# Machine-learning estimates (not simulated directly)

ML-r2SCAN+rVV10 predicts that PmTaBr8 in P-1 has an elastic stiffness constant C44 of 7.5 GPa. ML-r2SCAN+rVV10 predicts that TcO3F in P2/c, monoclinic has an elastic stiffness constant C44 of 18.9 GPa. ML-DFT (r2SCAN) predicts that Pt2Al5Au in I4/mmm has an elastic stiffness constant C44 of 64.6 GPa. ML-DFT (r2SCAN) gives the barium titanium fluoride BaTiF6 in R-3m, rhombohedral an elastic stiffness constant C44 of 26.2 GPa. ML-DFT (r2SCAN) gives ZnCu3Si2Rh2 in C2/m, monoclinic an elastic stiffness constant C44 of 71.2 GPa. ML-DFT (r2SCAN) predicts that SrCa4Ni14Sn36P2 in P-3m1 has an elastic stiffness constant C44 of 28.9 GPa. ML-DFT (r2SCAN) predicts that Ti2Al3Ir3 intermetallic in Pm-3m, cubic has an elastic stiffness constant C44 of 115.5 GPa. ML-r2SCAN+rVV10 gives NiTa4Mg4 intermetallic in Pbam, orthorhombic an elastic stiffness constant C44 of 52.2 GPa. ML-DFT (r2SCAN) predicts that MoPd5 intermetallic in P-62m, hexagonal has an elastic stiffness constant C44 of 57.7 GPa. ML-DFT (r2SCAN) predicts that Ca8Ni15SiO24(O2)8 in Pm, monoclinic has an elastic stiffness constant C44 of 36.0 GPa. ML-r2SCAN+rVV10 gives Sr2InBi5 intermetallic in I4/mmm, tetragonal an elastic stiffness constant C44 of 14.8 GPa. ML-DFT (r2SCAN) gives Nb3AsP6O24 in R3, rhombohedral an elastic stiffness constant C44 of 39.6 GPa. ML-DFT (r2SCAN) predicts that Sr3CuIrO6 in P3m1 has an elastic stiffness constant C44 of 44.4 GPa. ML-r2SCAN+rVV10 predicts that Nb7ReAg7Pt2S28 in P4/mmm, tetragonal has an elastic stiffness constant C44 of 12.8 GPa. ML-DFT (r2SCAN) gives Mg5Zn13Ga4Si6Pd6 in Amm2, orthorhombic an elastic stiffness constant C44 of 38.7 GPa. ML-DFT (r2SCAN) predicts that Ca2ScZn2Bi3Ir2 in P-4m2 has an elastic stiffness constant C44 of 23.6 GPa.